{"compound": "CaHfP2S3O3", "space_group": "P-1", "method": "ML-r²SCAN+U", "remark": "without LO-TO splitting", "highest-frequency Γ mode without LO–TO splitting [cm^-1]": 940}
{"compound": "MgTaF7", "space_group": "P2_1/m, monoclinic", "method": "ML-r2SCAN meta-GGA", "remark": "without LO-TO splitting", "highest-frequency Γ mode without LO–TO splitting [cm^-1]": 727}
{"compound": "SrMgBe4V2Se9", "space_group": "Pm, monoclinic", "method": "ML-r2SCAN meta-GGA", "remark": "without LO-TO splitting", "highest-frequency Γ mode without LO–TO splitting [cm^-1]": 540}
{"compound": "RbLuSb2O7", "space_group": "Imma", "method": "ML-r2SCAN meta-GGA", "remark": "without LO-TO splitting", "highest-frequency Γ mode without LO–TO splitting [cm^-1]": 830}
{"compound": "PaSbO5", "space_group": "Cc, monoclinic", "method": "ML-r2SCAN meta-GGA", "remark": "without LO-TO splitting", "highest-frequency Γ mode without LO–TO splitting [cm^-1]": 821}
{"compound": "lanthanum borate", "space_group": "P-1, triclinic", "method": "ML-r2SCAN meta-GGA", "remark": "without LO-TO splitting", "highest-frequency Γ mode without LO–TO splitting [cm^-1]": 1341}
{"compound": "BaGaTe", "space_group": "Pnma, orthorhombic", "method": "ML-r²SCAN+rVV10", "remark": "without LO-TO splitting", "highest-frequency Γ mode without LO–TO splitting [cm^-1]": 199}
{"compound": "SrTi2SnPb2O8", "space_group": "R3m, rhombohedral", "method": "ML-r2SCAN meta-GGA", "remark": "without LO-TO splitting", "highest-frequency Γ mode without LO–TO splitting [cm^-1]": 773}